Estimates, from a fitted model

Columns: ML-estimated band gap energy [electron volts]; ML-estimated modulus of compression [GPa]; ML-estimated formation enthalpy per atom [eV/atom]; ML-estimated thermal conductivity [W/(m K)]; ML-estimated characteristic Debye temperature [K]
Ag2CdGeTe4: 0.73, 42, -0.19, 0.84, 162
Cd0.2Ga0.7Sb0.8Te0.3: 0.69, 52, -0.25, 2.96, 226
KAg2BiS3 (potassium silver bismuth sulfide): 1.5, 30, -0.51, 0.365, 172
SrSbNO2: 2.5, 61, -1.69, 2.48, 311
CBr: 3.6, 12, 0.10, 2.70, 168
CuLu12(H5O12)2: 3.3, 110, -2.86, 2.80, 371
TmAgS2 (thulium silver sulfide) [R-3m]: 2.6, 66, -1.53, 1.24, 220
MgZr0.26Ti0.74O3 (magnesium zirconium titanium oxide): 3.9, 160, -3.31, 3.56, 665